Estimated by a model fitted to DFT

At the estimated HSE06 level, Hf on O's site next to Y on Hf's site in monoclinic HfO2 (P21/c) shows an E_bind (energy released on pairing) for Hf_O[4+] + Y_Hf[-] ⇌ (Hf_O–Y_Hf)[3+] of 1.37 eV.
According to ML-HSE06, the Sr_Si-Fe_i associate in c-Si has an E_bind (energy released on pairing) for Sr_Si[+] + Fe_i[+] ⇌ (Sr_Si–Fe_i)[2+] of 0.68 eV.
According to ML-predicted HSE06, the S_Te-Zr_Cd associate in zinc-blende CdTe (F-43m, No. 216) has an E_bind (energy released on pairing) for S_Te[0] + Zr_Cd[2+] ⇌ (S_Te–Zr_Cd)[2+] of 0.02 eV.
At the estimated HSE06 level, the C_i-Na_i associate in 4H-SiC (P63mc, No. 186) shows an E_bind (energy released on pairing) for C_i[2-] + Na_i[+] ⇌ (C_i–Na_i)[-] of 2.05 eV.
At the ML-estimated HSE06 level, the As_N-Y_B associate in h-BN shows an E_bind (energy released on pairing) for As_N[2+] + Y_B[+] ⇌ (As_N–Y_B)[3+] of 1.79 eV.
According to ML-HSE06, the Ca_Zr-Y_Hf associate in ordered Hf0.5Zr0.5O2 (Pc, No. 7) (modeled as an ordered alloy) has an E_bind (energy released on pairing) for Ca_Zr[0] + Y_Hf[-] ⇌ (Ca_Zr–Y_Hf)[-] of 0.28 eV.
According to ML-HSE06, the Al_W-I_Se associate in 2H-WSe2 has an E_bind (energy released on pairing) for Al_W[3-] + I_Se[+] ⇌ (Al_W–I_Se)[2-] of 1.48 eV.
According to ML-predicted HSE06, the Ge_Ti-C_i associate in rutile (TiO2) has an E_bind (energy released on pairing) for Ge_Ti[0] + C_i[4+] ⇌ (Ge_Ti–C_i)[4+] of 0.31 eV.